At the ML-r2SCAN+rVV10 with HSE06 band edges level, a tetragonal HfH2(101)/monoclinic Ga2S3(010) Schottky contact (remark: this method failed a lab check) shows an electron barrier of 1.20 eV.
At the ML-r2SCAN+rVV10 with HSE06 band edges level, a fcc Pt(111)/cubic BeS(110) Schottky contact, lattice match 2 (remark: this method failed a lab check) shows an electron barrier of 1.93 eV.
At the ML-r2SCAN+rVV10 with HSE06 band edges level, an orthorhombic PtGe(101)/wurtz-stannite Cu2CdSiSe4(110) Schottky contact (remark: this method failed a lab check) shows an electron barrier of 0.69 eV.
At the ML-r2SCAN+rVV10 with HSE06 band edges level, a fcc Pt(100)/orthorhombic RuGa2(010) Schottky contact (remark: this method failed a lab check) shows an electron barrier of 0.83 eV.
At the ML-r2SCAN+rVV10 with HSE06 band edges level, a tetragonal Ta4N5(100)/monoclinic BiS2(10-1) Schottky contact (remark: this method failed a lab check) shows an electron barrier of 0.54 eV.
At the ML-r2SCAN+rVV10 with HSE06 band edges level, a trigonal TiSe2(0001)/orthorhombic Ca2SiO4(010) Schottky contact, lattice match 2 (remark: this method failed a lab check) shows an electron barrier of 4.43 eV.
At the ML-r2SCAN+rVV10 with HSE06 band edges level, Fm-3m ErSb(100) on Fm-3m MnSe(100) (remark: this method failed a lab check; 4f levels left out) shows an electron barrier of 1.35 eV.
According to ML-r2SCAN+rVV10 with HSE06 band edges, a cubic MgAu(111)/pyrite-type RuTe2(111) Schottky contact (remark: this method failed a lab check) has an electron barrier of -0.34 eV.